Formula  Symmetry  Theory  Refractive index at 589 nm
CdZn2(VO4)2  P-1  ML-r2SCAN shifted to the HSE06 gap  2.1
orthorhombic Ce2Nd2O7  Cmcm  ML-r2SCAN shifted to the HSE06 gap  2.2
rhombohedral Ca7Pd(BO3)6  R-3  ML-r2SCAN shifted to the HSE06 gap  2.0
tetragonal Rb3ZnCl5  I4/mcm  ML-r2SCAN+rVV10 shifted to the HSE06 gap  1.7
orthorhombic K3(HF)2(HSO4)(SO4)  Pmma  ML-r2SCAN shifted to the HSE06 gap  1.5
KNp2SbS8  Cm  ML-r2SCAN+rVV10 shifted to the HSE06 gap  2.8
Rb2Sc2USe6  C2/m  ML-r2SCAN+rVV10 shifted to the HSE06 gap  2.4
tetragonal AuSiNS  P4/nnc  ML-r2SCAN+rVV10 shifted to the HSE06 gap  2.7
monoclinic TlCuBiRuO6  P2  ML-r2SCAN+rVV10 shifted to the HSE06 gap  3.3
BiTeSe  C2/m  ML-r2SCAN shifted to the HSE06 gap + spin-orbit coupling  4.2
monoclinic C4HBr2TlO2  P2_1/c  ML-r2SCAN+rVV10 shifted to the HSE06 gap  2.0
YAmV2S8  I-4m2  ML-r2SCAN shifted to the HSE06 gap  3.0
Li3Y2In10Cu2BiTe22  P-1  ML-r2SCAN shifted to the HSE06 gap  3.7
monoclinic Cs3KAu2Sn2  Pm  ML-r2SCAN+rVV10 shifted to the HSE06 gap  3.5
triclinic US2O9  P-1  ML-r2SCAN shifted to the HSE06 gap + spin-orbit coupling  1.7
monoclinic SO3 (sulfur trioxide)  C2/c  ML-r2SCAN+rVV10 shifted to the HSE06 gap  1.6